crystal & space group & functional & ΔH$_f$ [eV atom⁻¹] \\
\hline
IrThY$_2$ & Pnma, orthorhombic & ML-DFT (r2SCAN) & -0.57 \\